Estimates, from a fitted model

Columns: ML-estimated bandgap [eV]; ML-estimated average atomic volume [Å^3]
Rb2Zn3Se4 | 3.04 26.9
Cd3As0.87P1.13 | 0.26 23.8
SrH7C2AsO8 | 4.75 10.32
Sb2Se2.85S0.15 | 1.16 27.0
B0.97Ga0.03N | 5.77 7.83
Gd2MgMnO6 | 2.63 11.19
K2Na0.03Li0.97GaAs2 | 1.28 25.1
Pd2CdI4 | 1.75 32.1
AlB14Ni | 1.56 7.66
RbV0.94P0.06Tl2S4 | 1.90 27.7
Sr0.03VCd1.97BiO6 | 2.73 14.10
Re0.99Te0.01N4IO4 | 2.41 18.76
BaTi0.1Al3.9S7 | 3.57 22.7
Rb0.1K0.9NaSe | 2.72 28.9
V2SrCuS3.5O3.5 | 1.29 17.80
PTeCr | 0.30 20.1
CuInGeSb4 | 0.22 27.5
BO0.01N0.99 | 6.14 6.47
Na2CdSn2S6 | 2.61 25.9
La0.3Y0.7H3 | 2.32 10.21
Ho2Ge5O13 | 4.95 11.69
Bi1.88Ga0.12Se3 | 0.65 28.1
KAg11Ta4O16 | 2.31 14.84
Cu0.42Pr0.1Bi1.9Se3 | 0.65 27.2
CsLaHgTe3 | 1.87 39.0
Pb0.94Sr0.06SiO3 | 4.17 14.93
PdSeO | 1.08 16.62
RbGaSe2 | 2.71 30.2
BeGd3S7Sm | 2.39 21.0
LiCrAs2S6 | 1.42 20.6
Cu3HfLiO6Sn | 2.60 12.68
KNdSnSe4 | 1.93 30.7